Please note that all values here are machine-learned estimates of the indicated method's results, not actual calculations or measurements. Some random noise has been added.

The work of separation (relaxed, with the impurity staying on whichever surface gives the lower energy) that estimated r2SCAN assigns to NiAl(110) on N-ended ε-Fe2N-type Ta2N(-12-11) with S impurities at 8.8e14 cm⁻² between them (remark: not checked against measurements) is 1.1 J/m2.
This section concerns a film of Sb(0001) on TaN-ended Ta2N(-12-11) (ε-Fe2N structure) with Cl at a dose of 6.9e14 cm^-2 at the interface (remark: not checked against measurements), whose work of adhesion (energy per area to part the interface into relaxed surfaces, leaving the impurity where the energy is lower) in estimated r2SCAN is about 0.2 J/m2.
What does estimated r2SCAN+rVV10 give for the relaxed work of separation (impurity left on the energetically preferred surface) of a layer of Ni(001) on a substrate of rock salt-type VC(001) with N at a coverage of 0.62 ML sandwiched between them (remark: this method has passed no lab check, and failed one on pairs that react)? 1.4 J/m².
The table lists the estimated r2SCAN relaxed interfacial work of separation for TiN(001) on Mo-ended CuAl2-type Mo2B(001) with O at a dose of 2.5e14 cm^-2 between them (remark: not checked against measurements) as about 1.3 J/m².
The estimated r2SCAN result for the relaxed work of separation (cost per unit area of detaching the film, with the impurity on the more favourable face) of the Au(001)/In2O3(110) (bixbyite structure) boundary decorated with a sheet density of 6.9e14 B atoms per cm² (remark: not checked against measurements) is 1.23 J/m2.
For the work of separation (relaxed, with the impurity staying on whichever surface gives the lower energy) of rock salt-type ZrC(001) covered first with a sheet density of 1.1e15 N atoms per cm² and then with In(101) (remark: not checked against measurements), estimated r2SCAN yields 0.45 J/m2.
Result for Pd(001) bonded to NbN(001) (rock salt structure) with H impurities at 3.1e14 cm⁻² in between (remark: not checked against measurements), estimated r2SCAN level, film-substrate work of separation (including relaxation, with the impurity remaining on the surface where it is more stable): about 1.94 J/m².
When the Bi(0001)/MoN-ended δ-MoN-type MoN(11-20) interface after the addition of C at 10.8 atoms per nm² (remark: not checked against measurements) is treated with estimated r2SCAN, the work of adhesion (energy per area to part the interface into relaxed surfaces, leaving the impurity where the energy is lower) is about 0.39 J/m2.
In the case of WC-ended W2C(110) (ζ-Fe2N structure) covered first with 2.5 atoms of Zr per square nanometre and then with Ca(001) (remark: not checked against measurements), the relaxed film-substrate work of separation from estimated r2SCAN is 2.3 J/m2.
Modelling Cu(001) deposited over Si at a coverage of 0.81 ML on C-ended WC(0001) (tungsten carbide structure) (remark: not checked against measurements) with estimated r2SCAN, one finds that the relaxed adhesion energy (work per area to split the interface, minimized over which surface keeps the impurity) is 2.9 J/m2.
The entry for Cd(0001) bonded to β-gallia-type Al2O3(100) with 2/3 ML of O in between (remark: this method failed a lab check: a work of adhesion's change between two substrates) records the estimated r2SCAN+rVV10 work of adhesion (energy per area to part the interface into relaxed surfaces, leaving the impurity where the energy is lower) as 0.78 J/m2.
Modelling the Cu(111)/anti-CdI2-type Nb2C(01-11) boundary decorated with 0.17 ML of N (remark: not checked against measurements) with estimated r2SCAN, one finds that the interfacial work of separation (both surfaces relaxed, impurity retained by the one that binds it more strongly) is 1.68 J/m2.
